Estimated by a model fitted to DFT

1. 4H-silicon carbide (P6<sub>3</sub>mc), Si<sub>C</sub>–Mg<sub>Si</sub> center: estimated hybrid DFT (HSE06) (remark: shallow levels aren't counted) charge-state transition level (2+/0) referenced to the VBM 0.92 eV
2. IGZO (InGaZnO<sub>4</sub>) (P2/m), Mg<sub>In</sub>–Al<sub>Zn</sub> center, an ordered alloy: ML-hybrid DFT (HSE06) (remark: shallow levels aren't counted) charge-state transition level (+/0) referenced to the VBM 0.16 eV
3. monoclinic hafnia, H<sub>i</sub>–Si<sub>O</sub> center: ML-estimated hybrid DFT (HSE06) (remark: shallow levels aren't counted) charge-state transition level (5+/3+) referenced to the VBM 2.2 eV
4. alpha-quartz silica, Sr<sub>Si</sub>–Sn<sub>Si</sub> center: ML-estimated hybrid DFT (HSE06) (remark: shallow levels aren't counted) charge-state transition level (+/0) referenced to the VBM 1.1 eV
5. disilicon dinitride oxide (Si<sub>2</sub>N<sub>2</sub>O) (Cmc2<sub>1</sub>), Mn<sub>i</sub>–B<sub>Si</sub> center: ML-hybrid DFT (HSE06) (remark: shallow levels aren't counted) charge-state transition level (+/0) referenced to the VBM 3 eV
6. theta-aluminum oxide, v<sub>Al</sub>–Be<sub>Al</sub> center: surrogate hybrid DFT (HSE06) (remark: shallow levels aren't counted) charge-state transition level (2+/+) referenced to the VBM 0.08 eV
7. ordered Hf<sub>0.5</sub>Zr<sub>0.5</sub>O<sub>2</sub> (Pc), v<sub>Zr</sub>–Al<sub>Zr</sub> center, an ordered alloy: ML-predicted hybrid DFT (HSE06) (remark: shallow levels aren't counted) charge-state transition level (-/3-) referenced to the VBM 1.84 eV
8. monoclinic gallium(III) oxide, Ti<sub>Ga</sub>–Ta<sub>Ga</sub> center: ML-hybrid DFT (HSE06) (remark: shallow levels aren't counted) charge-state transition level (3+/2+) referenced to the VBM 2.82 eV
9. monoclinic zirconium dioxide, v<sub>Zr</sub>–B<sub>Zr</sub> center: ML-predicted hybrid DFT (HSE06) (remark: shallow levels aren't counted) charge-state transition level (0/-) referenced to the VBM 1.25 eV
10. h-boron nitride, Co<sub>i</sub>–v<sub>N</sub> center: ML-predicted hybrid DFT (HSE06) (remark: shallow levels aren't counted) charge-state transition level (0/-) referenced to the VBM 5 eV
11. wurtzite GaN (P63mc), P on N's site next to interstitial Fe: ML-estimated hybrid DFT (HSE06) (remark: shallow levels aren't counted) charge-state transition level (3+/2+) referenced to the VBM 0.25 eV
12. germanium-I, Ni<sub>i</sub>–S<sub>Ge</sub> center: estimated hybrid DFT (HSE06) (remark: shallow levels aren't counted) charge-state transition level (+/0) referenced to the VBM 0.25 eV
13. wurtzite aluminum nitride, Ni<sub>i</sub>–Ca<sub>Al</sub> center: ML-predicted hybrid DFT (HSE06) (remark: shallow levels aren't counted) charge-state transition level (+/0) referenced to the VBM 1.89 eV